Properties predicted by machine learning for possibly hypothetical materials (not calculations).

With ML-HSE06+SOC, we obtain for the Hg₀.₅₆₂₅Cd₀.₀₆₂₅Mg₀.₃₇₅Te–MgTe₀.₈₇₅S₀.₁₂₅ heterointerface on a (110) CdTe substrate (remark: this method failed a lab check) a VBO (Hg₀.₅₆₂₅Cd₀.₀₆₂₅Mg₀.₃₇₅Te − MgS₀.₁₂₅Te₀.₈₇₅) of 0.7 eV.
With ML-r²SCAN with HSE06 band edges, we obtain for a S-for-N substitution in HfBaN₂ (space group P4/nmm) (remark: further charges may be stable) an E(1+/0) - E_VBM of 2.3 eV.
Calculations on MnBrF (space group R3̄) with ML-r²SCAN+U+rVV10 yield a hole effective mass of 3.0 m_e.
With ML-DFT-r2SCAN, we obtain for the Sn_Zr–Zr_Sn double antisite in SnAlZr₆ (space group P4/mmm) (charge: 0) a site-exchange energy for two neighboring atoms of 0.9 eV.
With ML-DFT-PBEsol, we obtain for the (001) surface of CaZr2NbIn2 (space group P4/mmm) a specific surface energy of 1.0 J/m².
Calculations on a TiO(201̄) contact to WS₂(0001) with ML-r²SCAN+rVV10 with HSE06 band edges (remark: this method failed a lab check) yield an electron injection barrier of 0.4 eV.
Calculations on 57SnO2·27SiO2·16WO3 glass with ML-r²SCAN with HSE06's shift (remark: a learned potential made the glass; this method failed a lab check) yield an estimated band gap energy by the Tauc method of 3.7 eV.
With ML-DFT-r2SCAN, we obtain for In₃AgBa (space group I4mm) a ΔEf of -0.5 eV atom⁻¹.
Calculations on the Al_Y–Y_Al double antisite in AlY₄C₃ (space group P6₃/mmc) (charge: 0) with ML-DFT-r2SCAN yield a site-exchange energy for two neighboring atoms of 2.9 eV.
With ML-r²SCAN+rVV10, we obtain for non-crystalline Ge₀.₀₈P₀.₃₈Se₀.₅₄ (remark: a learned potential made the glass) a Young's modulus of 16 GPa.
Calculations on non-crystalline As₀.₂₂Sb₀.₁₃Se₀.₆₅ with ML-DFT-HSE06 (remark: a learned potential made the glass) yield an estimated energy gap excluding band tails of 1.9 eV.
With ML-DFT-r2SCAN, we obtain for a dilute Al solute in Nb (space group Im-3m) an E_sol relative to the pure solute element of -0.7 eV.